Estimates, from a fitted model

Columns: ML-estimated forbidden gap [electron-volts]; ML-estimated formation enthalpy [eV/atom]; ML-estimated incompressibility [GPa]; ML-estimated total thermal conductivity [W/(m K)]
SrSbO2Cl0.85Br0.15 | 3.55 -2.3 44.8 1.19
RbGa0.1In0.9Se2 | 2.46 -1.1 21.1 0.86
NiBO₃ | 1.92 -1.9 176 17.6
Y₀.₉₅Ho₀.₀₅CuCa₀.₀₅O₂ | 3.63 -2.7 124 4.16
SrNaVS₄ | 1.93 -1.4 29.6 1.25
Cmcm KLa2CuSe4 | 1.82 -1.8 42.5 1.22
orthorhombic Ca₀.₂Ba₀.₈SrAl₄O₈ (Imm2, No. 44) | 6.44 -3.4 93 2.42
Mg₂SbN₃ | 2.76 -0.56 116 17.0
K₂Zn(GaTe₃)₂ | 1.38 -0.69 19.3 0.76
TlTaP₂S₇ | 1.99 -0.61 18.4 1.06
monoclinic Se₀.₄₇S₀.₅₃ (C2/c, No. 15) | 2.08 0.00 9.9 2.00
Gd₄SbInS₉ | 2.11 -1.7 64 0.71
La3.6B0.4Pb3S6O6 | 2.08 -2.1 60 1.26
Eu₃AlCuS₇ | 1.39 -1.7 68 1.46
Pnma Sr3Bi4S9 | 1.18 -1.1 44.6 0.79
IrS₃ | 1.72 -0.48 126 12.3